Estimates, from a fitted model

For each compound: ML-estimated bulk modulus [gigapascals]; ML-estimated formation enthalpy per atom [eV/atom]; ML-estimated Debye characteristic temperature [K]; ML-estimated linear expansion coefficient [ppm/K]; ML-estimated Young's modulus [GPa]
ZrNb2, 139 -0.05 201 7.4 65
Sm1.84Bi0.16Ir2O7, 197 -2.20 383 7.3 188
ScInSb, 60 -0.67 235 15.8 83
MgSn2O5, 159 -2.22 507 7.3 200
Nb2Te3, 57 -0.55 195 13.8 83
PtTe9, 34.3 -0.09 169 18.3 48.8
MnAlPd2, 141 -0.67 275 13.6 113
LiSc, 34.7 0.02 350 19.9 36.4
Ir2(SO4)3, 62 -1.16 364 9.4 92
CaP2, 50 -0.87 401 12.8 80
CdSiN2, 185 -0.72 556 4.8 236
Na6Er2CoCl14, 22.7 -2.12 227 26.7 27.0
Ca2PBr, 38.6 -1.83 315 21.4 64
CaPdMg, 55 -0.58 261 19.1 59
NaSrZn2F7, 62 -3.12 338 16.3 66
Cs2Ce(PO4)2, 39.9 -2.93 279 14.1 56
ErB2Pd2C, 182 -0.55 337 8.5 172
Ag2Be5As4, 84 -0.20 346 14.6 102
Cr2C, 242 -0.16 662 10.1 334
TiGeO4, 215 -2.60 675 6.9 262
Co(CN)2, 45.8 0.31 330 8.6 52
AgTlS2, 45.5 -0.19 169 7.5 37.3
Rb3Pd2Cl7, 13.5 -1.54 159 44.1 17.6
Hf4Cu2O, 165 -0.95 247 9.5 180
Rb0.75Cs0.25H, 10.2 -0.27 173 29.2 19.0
NaAl(ZrO3)2, 153 -3.44 606 8.0 218
KGa3O8, 83 -1.52 420 15.5 96
La2Ir2O7 (space group Fd-3m, #227), 183 -2.30 402 8.0 185
K7Ti3As3W2O23, 52 -2.38 355 17.5 75
BrFeO, 32.6 -1.25 234 16.2 47.4
RuS, 185 -0.44 413 8.8 194
Si8Pt, 123 -0.13 465 9.4 154